# Predictions of a model fitted to DFT for known or invented materials

Within ML-r2SCAN+rVV10, Sn3Bi4Te3S3 (R-3m) is found to have a mean sound velocity v_m of 1.96 km s⁻¹.